Within ML-r²SCAN+rVV10 with HSE06 band edges, cubic ZrN(100) on top of rhombohedral Sr3P2O8(0001) (remark: this method failed a lab check) is found to have an n-type Schottky barrier height of 2.07 eV.
P63/mmc NbSe2(0001) on P4mm BaTiO3(210) was studied in ML-r²SCAN+rVV10 with HSE06 band edges (remark: this method failed a lab check), where its n-type Schottky barrier height equals 2.34 eV.
Within ML-r²SCAN+rVV10 with HSE06 band edges, monoclinic CuAl(001) on top of SiC(110) (F-43m) (remark: this method failed a lab check) is found to have an n-type Schottky barrier height of 0.64 eV.
Within ML-r²SCAN+rVV10 with HSE06 band edges, tetragonal VNi3(101) on top of orthorhombic Ca2Sn(100), coincidence cell 4 (remark: this method failed a lab check) is found to have an n-type Schottky barrier height of 0.16 eV.
orthorhombic CuTe(001) on top of orthorhombic RuSb2(101) was studied in ML-r²SCAN+rVV10 with HSE06 band edges (remark: this method failed a lab check), where its n-type Schottky barrier height equals 0.36 eV.
orthorhombic TiSi(001) on top of trigonal SiO2(01-11) was studied in ML-r²SCAN+rVV10 with HSE06 band edges (remark: this method failed a lab check), where its n-type Schottky barrier height equals 3.15 eV.
Within ML-r²SCAN+rVV10 with HSE06 band edges, rock-salt HoAs(100) on top of trigonal BaMg2P2(0001) (remark: this method failed a lab check; 4f levels left out) is found to have an n-type Schottky barrier height of 0.78 eV.
Within ML-r²SCAN+rVV10 with HSE06 band edges, hexagonal Nb4AlC3(0001) on top of cubic MgS(100) (remark: this method failed a lab check) is found to have an n-type Schottky barrier height of 0.29 eV.
P21/m MoTe2(001) on C2/m Ga2O3(100) was studied in ML-r²SCAN+rVV10 with HSE06 band edges (remark: this method failed a lab check), where its n-type Schottky barrier height equals 1.01 eV.
Within ML-r²SCAN+rVV10 with HSE06 band edges, fcc Cu(100) on top of trigonal Ag2BaS2(0001) (remark: this method failed a lab check) is found to have an n-type Schottky barrier height of 0.41 eV.
Within ML-r²SCAN+rVV10 with HSE06 band edges, hexagonal Yb3Si5(10-10) on top of orthorhombic K2PtS2(011), coincidence cell 2 (remark: this method failed a lab check) is found to have an n-type Schottky barrier height of 0.70 eV.
cubic YMg(110) on top of hexagonal Al5C3N(0001) was studied in ML-r²SCAN+rVV10 with HSE06 band edges (remark: this method failed a lab check), where its n-type Schottky barrier height equals 0.43 eV.
fcc Pt(100) on top of trirutile ZnSb2O6(100) was studied in ML-r²SCAN+rVV10 with HSE06 band edges (remark: this method failed a lab check), where its n-type Schottky barrier height equals 0.24 eV.
Within ML-r²SCAN+rVV10 with HSE06 band edges, cubic TiW(100) [bcc (100)] on top of tetragonal MgF2(100) (remark: this method failed a lab check) is found to have an n-type Schottky barrier height of 2.14 eV.
Within ML-r²SCAN+rVV10 with HSE06 band edges, WC-type ZrTe(11-20) on top of cubic SrTe(100) (remark: this method failed a lab check) is found to have an n-type Schottky barrier height of 0.60 eV.
hexagonal Ti2InN(0001) on top of trigonal SrMg2Bi2(0001) was studied in ML-r²SCAN+rVV10 with HSE06 band edges (remark: this method failed a lab check), where its n-type Schottky barrier height equals 0.09 eV.